Predictions of a model fitted to DFT for known or invented materials (not calculations)

We ran ML-r2SCAN on CaPd in Pnma and found that its interband ε2 at 1.5 eV is 18.8.

We ran ML-r2SCAN on ZnAg5Pt in P4mm and found that its interband ε2 at 1.5 eV is 11.1.